# Estimates from a network trained on simulations for possibly hypothetical materials

Task: estimate the ML-r²SCAN+rVV10 result for amorphous N66Zr34 oxide (remark: a learned potential made the glass).
Answer: Young modulus 55 GPa

Task: estimate the ML-r²SCAN+rVV10 result for amorphous 50.4Y2O3·37.6SiO2·12WO3 (remark: a learned potential made the glass).
Answer: Young modulus 97 GPa